Properties predicted by machine learning.

We ran ML-HSE06 on Fe₂PtSi₂ in Cmmm and found that its predicted band gap is 0.00 eV.

We ran ML-HSE06 on BiCa₂O₆Pt in P2₁/c and found that its predicted band gap is 0.12 eV.

When H₃NNi₃O₈Zn in P2₁ is calculated with ML-HSE06, the predicted band gap is 3.65 eV.

We ran ML-HSE06 on FMoO₂ in Cm and found that its predicted band gap is 0.20 eV.

When Cs₄HgP₂S₈ in F-43m is calculated with ML-DD-r2SCANH with spin-orbit coupling, the predicted band gap is 3.98 eV.

We ran ML-HSE06 on AsCl₆In₂Tl in R-3c and found that its predicted band gap is 2.82 eV.

We ran ML-HSE06 on CrMnO₇P₂ in C2 and found that its predicted band gap is 4.20 eV.

We ran ML-HSE06 on Sr4ZrV3O12 in C2 and found that its predicted band gap is 1.99 eV.

We ran ML-HSE06 on Cd₂GeN₂O in P1 and found that its predicted band gap is 1.46 eV.

When GeMgN₁₄Si₉ in P-4 is calculated with ML-DD-r2SCANH with spin-orbit coupling, the predicted band gap is 6.14 eV.

When Ag₂InS₄Y in C2/m is calculated with an ML model of an optimally tuned hybrid with spin-orbit coupling, the predicted band gap is 1.90 eV.

We ran ML-HSE06 on As₂CsNaPd in Cmcm and found that its predicted band gap is 1.25 eV.

When Ba₆SSe₂Te₃ in C2/m is calculated with ML-HSE06, the predicted band gap is 2.37 eV.

When YPSe3 in Pnma is calculated with ML-G0W0 with spin-orbit coupling, the predicted band gap is 1.41 eV.

When NiAsS in P213 is calculated with ML-HSE06, the predicted band gap is 0.00 eV.

We ran ML-HSE06 on Be₃Co₂Cu₆O₂₄Pb₅ in Cm and found that its predicted band gap is 0.81 eV.

We ran ML-HSE06 on Br₄FrTl₃ in Cmmm and found that its predicted band gap is 3.21 eV.

When GeKTe₂ in P-1 is calculated with ML-HSE06, the predicted band gap is 1.35 eV.

When Br₈Li₃Tl₃Zn in R-3m is calculated with ML-HSE06, the predicted band gap is 3.28 eV.

When SrPuO3 in R-3 is calculated with ML-HSE06, the predicted band gap is 3.05 eV.

We ran ML-HSE06 on GeHfO₆Ti in P2₁/c and found that its predicted band gap is 4.63 eV.

We ran ML-HSE06 on At₄H₆Hf₅Mg₃Zr₂ in R3m and found that its predicted band gap is 0.00 eV.

When Cs₄CuP₄Pt in Pnnm is calculated with ML-HSE06, the predicted band gap is 1.09 eV.

When FeGe₁₅H₁₆S₂ in P2₁ is calculated with ML-HSE06, the predicted band gap is 2.25 eV.